Estimated by a model fitted to DFT

crystal	symmetry	case	theory	remark	result
α-quartz SiO2	-	arsenic–iron defect pair (As_Si–Fe_Si)	ML-predicted DFT-HSE06	shallow levels aren't counted	E(0/2−) - E_VBM 5.34 eV
3C-SiC	F-43m	platinum–vacancy defect pair (Pt_Si–V_Si)	ML-predicted DFT-HSE06	shallow levels aren't counted	E(0/−) - E_VBM 1.1 eV
β-Si3N4	-	oxygen–zirconium defect pair (O_N–Zr_Si)	ML-estimated DFT-HSE06	shallow levels aren't counted	E(−/3−) - E_VBM 4.64 eV
MgO	-	lanthanum atom occupying a magnesium lattice site complexed with interstitial vanadium	estimated DFT-HSE06	shallow levels aren't counted	E(3+/2+) - E_VBM 3.46 eV
GaN	-	fluorine–gallium defect pair (F_N–Ga_N)	ML-DFT-HSE06	shallow levels aren't counted	E(0/2−) - E_VBM 3.08 eV
β-Ga2O3	C2/m	rhenium–scandium defect pair (Re_Ga–Sc_Ga)	ML-predicted DFT-HSE06	shallow levels aren't counted	E(3+/2+) - E_VBM 1.45 eV
IGZO (InGaZnO4)	#10	beryllium replacing gallium next to potassium replacing zinc, alloy in an ordered configuration	ML-predicted DFT-HSE06	shallow levels aren't counted	E(0/−) - E_VBM 1.11 eV
hexagonal BN	-	silicon–nitrogen defect pair (Si_B–N_i)	ML-DFT-HSE06	shallow levels aren't counted	E(+/0) - E_VBM 0.76 eV
monoclinic ZrO2	P21/c	barium–niobium defect pair (Ba_Zr–Nb_Zr)	surrogate DFT-HSE06	shallow levels aren't counted	E(2−/3−) - E_VBM 4.86 eV
rhombohedral LaAlO3	R-3c	Li on La's site next to interstitial O	estimated DFT-HSE06	shallow levels aren't counted	E(0/−) - E_VBM 1.17 eV
InP	-	tungsten–nitrogen defect pair (W_In–N_i)	ML-predicted DFT-HSE06	shallow levels aren't counted	E(2+/+) - E_VBM 0.73 eV
AlN	-	iodine–magnesium defect pair (I_N–Mg_Al)	ML-predicted DFT-HSE06	shallow levels aren't counted	E(2+/+) - E_VBM 0.08 eV
C	Fd-3m	silver–germanium defect pair (Ag_C–Ge_C)	ML-estimated DFT-HSE06	shallow levels aren't counted	E(2−/3−) - E_VBM 5.26 eV
m-HfO2	-	sulfur–cobalt defect pair (S_O–Co_i)	surrogate DFT-HSE06	shallow levels aren't counted	E(8+/7+) - E_VBM 0.49 eV
ordered Hf0.5Zr0.5O2	Pc	phosphorus–copper defect pair (P_Zr–Cu_i), an ordered alloy	ML-estimated DFT-HSE06	shallow levels aren't counted	E(4+/3+) - E_VBM 0.45 eV
alpha-Al2O3	R-3c	silver–carbon defect pair (Ag_Al–C_O)	ML-estimated DFT-HSE06	shallow levels aren't counted	E(3+/2+) - E_VBM 1.71 eV
ZrSiO4	I41/amd	Hf on Si's site next to a vacancy of Zr	surrogate DFT-HSE06	shallow levels aren't counted	E(0/2−) - E_VBM 1.69 eV
CuAu-I ordered InGaAs2	P-4m2	Ca on In's site next to Cu on In's site, an ordered alloy	surrogate DFT-HSE06	shallow levels aren't counted	E(0/−) - E_VBM 0.06 eV
C-type Y2O3	-	molybdenum–carbon defect pair (Mo_Y–C_i)	surrogate DFT-HSE06	shallow levels aren't counted	E(−/2−) - E_VBM 4.75 eV
GaP	-	lanthanum–hydrogen defect pair (La_Ga–H_i)	ML-DFT-HSE06	shallow levels aren't counted	E(+/−) - E_VBM 1.37 eV
CaF2	Fm-3m	As on F's site next to Y on Ca's site	estimated DFT-HSE06	shallow levels aren't counted	E(5+/4+) - E_VBM 1.93 eV
anatase TiO2	-	tungsten–nitrogen defect pair (W_Ti–N_i)	ML-DFT-HSE06	shallow levels aren't counted	E(5+/4+) - E_VBM 1.47 eV
zinc-blende SiGe	F-43m	interstitial Ge next to interstitial Mn, an ordered alloy	surrogate DFT-HSE06	shallow levels aren't counted	E(2+/+) - E_VBM 0.05 eV
HfSiO4	I41/amd	silver–boron defect pair (Ag_Hf–B_Si)	surrogate DFT-HSE06	shallow levels aren't counted	E(+/0) - E_VBM 0.44 eV